ML-r²SCAN predicts that W2Br2F in I4/mmm has a resistivity ρ at 300 K of 65 micro-ohm cm.
ML-PBEsol + SOC gives CuZr2Se4 in Fd-3m a resistivity ρ at 300 K of 73 micro-ohm cm.
ML-r²SCAN gives AsCaPt in R-3 a resistivity ρ at 300 K of 106 micro-ohm cm.
ML-r²SCAN gives AlGe$_2$Sr$_2$ in C2/m a resistivity ρ at 300 K of 98 micro-ohm cm.
ML-GGA-PBEsol gives GaLuO$_2$ in P4/nmm a resistivity ρ at 300 K of 20.1 micro-ohm cm.
ML-r²SCAN gives VCoPd6 in P4/mmm a resistivity ρ at 300 K of 23.3 micro-ohm cm.
ML-r²SCAN predicts that Bi$_3$Ni in Pnma has a resistivity ρ at 300 K of 70 micro-ohm cm.
ML-r²SCAN predicts that MoRh$_5$ in P-62m has a resistivity ρ at 300 K of 20.4 micro-ohm cm.
ML-r²SCAN gives Cu$_2$Y in Imma a resistivity ρ at 300 K of 29.9 micro-ohm cm.
ML-r²SCAN predicts that SbSc$_2$ in I4/mmm has a resistivity ρ at 300 K of 49 micro-ohm cm.
ML-r²SCAN gives Ni$_2$SnU in Fm-3m a resistivity ρ at 300 K of 103 micro-ohm cm.
ML-r²SCAN gives Sr2Ca8Sn3Bi10 in F-43m a resistivity ρ at 300 K of 126 micro-ohm cm.